| Crystal | Space group | System | Functional | E_f (close antisite pair) [eV] |
|---|---|---|---|---|
| H26C29N4O4 | P-3 | N and O on each other's sites, charge: 0 | ML-r2SCAN+rVV10 | 1.68 |
| K₁₄TlY₁₀Sc₅S₃₀ | C2/m, no. 12 | K and Y on each other's sites, charge: 0 | ML-r2SCAN meta-GGA | 1.17 |
| BaCr2Si2O7 | Pnma | Si and Ba on each other's sites, charge: 0 | ML-r2SCAN+U | 6.72 |
| Mo₂AlB₂ | Cmmm, no. 65 | B and Mo on each other's sites, charge: 0 | ML-r2SCAN meta-GGA | 5.82 |
| RaSr₂MgSi₂O₈ | P3̄m1, no. 164 | Ra and Sr on each other's sites, charge: 0 | ML-r2SCAN meta-GGA | 0.67 |
| Ba₃O₂Br₂ | C2/m, no. 12 | Ba and Br on each other's sites, charge: 0 | ML-r2SCAN meta-GGA | 3.88 |
| ScPdZn | P1, no. 1 | Sc and Pd on each other's sites, charge: 0 | ML-r2SCAN meta-GGA | 1.71 |
| MnRh₁₂ | Im3̄, no. 204 | Rh and Mn on each other's sites, charge: 0 | ML-r2SCAN meta-GGA | -0.02 |
| Ca₄InSi₇Ag₈ | I4/mcm, no. 140 | Ag and Si on each other's sites, charge: 0 | ML-r2SCAN meta-GGA | 0.47 |
| HfZrBi2Sb2 | C2 | Bi and Zr on each other's sites, charge: 0 | ML-r2SCAN meta-GGA | 2.49 |
| Nb₂NiIr₅ | Amm2, no. 38 | Ir and Ni on each other's sites, charge: 0 | ML-r2SCAN meta-GGA | 0.10 |
| CsSmCdSe₃ | Cmcm, no. 63 | Cd and Sm on each other's sites, charge: 0 | ML-r2SCAN+rVV10 | 1.69 |
| Cu2HgSiSb4 | Pmn21 | Cu and Hg on each other's sites, charge: 0 | ML-r2SCAN meta-GGA | 0.21 |
| Cr₆Bi₃Mo₃Ir₄Pd₂ | P1, no. 1 | Mo and Pd on each other's sites, charge: 0 | ML-r2SCAN meta-GGA | 0.45 |
| H₃PO₃ | Pna2₁, no. 33 | H and P on each other's sites, charge: 0 | ML-r2SCAN meta-GGA | 3.84 |
| Cs2As6Te | P1 | Te and As on each other's sites, charge: 0 | ML-r2SCAN+rVV10 | 0.82 |
| La₂Ir₃As₅ | Ibam, no. 72 | As and Ir on each other's sites, charge: 0 | ML-r2SCAN meta-GGA | 2.46 |
| Ca₂As₂Zn₁₅ | R3̄m, no. 166 | As and Zn on each other's sites, charge: 0 | ML-r2SCAN meta-GGA | 1.16 |
| LaAlSi2 | P-3m1 | Al and Si on each other's sites, charge: 0 | ML-r2SCAN meta-GGA | 1.07 |
| Nb2Hf2O7 | Fd-3m | Hf and Nb on each other's sites, charge: 0 | ML-r2SCAN meta-GGA | 0.22 |
| Y₅Ru₄Cu | P4/mmm, no. 123 | Y and Cu on each other's sites, charge: 0 | ML-r2SCAN meta-GGA | 2.28 |
| TiCuAg | P63mc | Cu and Ti on each other's sites, charge: 0 | ML-r2SCAN meta-GGA | 0.93 |
| Cs₂SnF₄ | Pmmn, no. 59 | Cs and F on each other's sites, charge: 0 | ML-r2SCAN meta-GGA | 2.74 |
| Hf₆AlSiAs₄Ru₆ | Pm3̄m, no. 221 | Ru and As on each other's sites, charge: 0 | ML-r2SCAN meta-GGA | 2.27 |